Machine-learning estimates, not calculations

We ran surrogate r2SCAN+rVV10 on the Si-terminated W5Si3(110) (W5Si3 structure)/Ni(001) interface (remark: this method has passed no lab check, and failed one on pairs that react) and found that its interface separation energy is 4.51 J/m^2.
When P4/mmm FePt(101)/I4/m Nb4N5(100) is calculated with surrogate r2SCAN+rVV10, the work of separation per unit area is 2.1 J/m^2.
When P63/mmc Zr2InN(0001)/P63/mmc K3Bi(0001) is calculated with surrogate r2SCAN+rVV10 (remark: this method failed a lab check: work of separation), the work of separation per unit area is 0.79 J/m^2.
We ran surrogate r2SCAN+rVV10 on P4/mbm V3B2(100)/Pnnm RuAs2(001) (remark: this method failed a lab check: work of separation) and found that its work of separation per unit area is 4.41 J/m^2.
We ran surrogate r2SCAN+rVV10 on Pm-3m LaPd3(100)/Pm-3m NiAl(110) and found that its work of separation per unit area is 3.37 J/m^2.
When R-3m Ti5Al2C3(0001) on R-3m MgB9N(0001) is calculated with surrogate r2SCAN+rVV10 (remark: this method failed a lab check: work of separation), the work of separation per unit area is 3.52 J/m^2.
When Fd-3m YPt2(110)/Fm-3m Cu(110) is calculated with surrogate r2SCAN+rVV10, the work of separation per unit area is 3.4 J/m^2.
When P21/c TlAsS2(001)/F-43m GaN(110) is calculated with surrogate r2SCAN+rVV10, the work of separation per unit area is 0.68 J/m^2.